CdCu6O8Se2Cl5 (C2/m) by ML-r²SCAN+rVV10 => spacing between the uppermost valence band and the next one of like spin 0.016 eV